Approximate values from a learned model for known or invented materials.

Compound  Symmetry  Case  Theory  Remark  Result
PtMn2Ba3O9  P63/mmc  at T = 300 K  ML-r2SCAN+U  -  isotopically pure κ_ph 4 W/(m·K)
a-Ga2O3-In2O3-WO3 (molar ratio 47.7:32.4:19.8)  -  -  ML-r2SCAN+rVV10  a learned potential made the glass  elastic modulus 100 GPa
Ba2HoNbO6  I4/m  -  ML-GW (G₀W₀@r2SCAN)  4f levels left out  predicted band-gap energy 5.0 eV
AuPd  R-3m  Au–Pd antisite pair, charge: 0  ML-r2SCAN  -  antisite pair formation energy (nearby sites) 0.2 eV
Zn3Y3Si  Imm2  -  ML-r2SCAN  -  plasma frequency ω_p 3.0 eV
B4Al2O9 (011)  P21/c  from the bulk band edges  ML-HSE06  -  VBM depth below vacuum 9.4 eV
Tc2Tl2Na4Br9Cl3  R3  -  ML-HSE06  -  predicted band-gap energy 2.6 eV
a-Te35S30Ga22Ge13  -  -  ML-r2SCAN with HSE06's shift  a learned potential made the glass; this method failed a lab check  predicted Tauc bandgap E_g 0.9 eV
KNa3Ga4Te8  P21  Te vacancy  ML-DD-RSH-CAM  further charges may be stable  donor level (+/0) above E_v 1.0 eV
CePbS3  Pna21  at 300 K  ML-r2SCAN  -  isotopically pure κ_ph 1.0 W/(m·K)
Pd4TiSc3  Cmcm  -  ML-r2SCAN  -  bulk modulus K 124 GPa
In3AgP2Se2  P-4m2  phosphorus-site silicon (Si_{P})  ML-HSE06  further charges may be stable  acceptor level (0/−) above E_v 0.2 eV
YCrGe3B2Rh6W  P31m  -  ML-r2SCAN  -  plasma frequency ω_p 2.2 eV
Zn4Sr4K2O9  C2/m  -  ML-r2SCAN  -  static dielectric constant κ 13
AuCu7GaY2La (10-12)  P3m1  -  an ML model of the study of adsorption in HSE06 (starting from r2SCAN's structures)  -  E_ad of H using HSE06 -0.7 eV
Be3Mg3Si6Te6As16  R-3m  Mg–Be antisite pair, charge: 0  ML-r2SCAN  -  antisite pair formation energy (nearby sites) 0.5 eV